Machine-learning estimates, not calculations

monoclinic HfO2 (P21/c), nearest-neighbor pair of substitutional N on the O sublattice and a N_O substitution by surrogate HSE06 (remark: shallow levels aren't counted) → +3/+2 transition level relative to the CBM (downward) 3.66 eV